# Learned estimates of DFT results for real and hypothetical materials (not simulated directly)

GdCd7Zn8PSe8S7 [No. 8] by ML-r2SCAN+rVV10 => energy of formation -0.85 eV per atom
ZnMnCr4S8 [No. 216] by ML-r2SCAN => energy of formation -1.10 eV per atom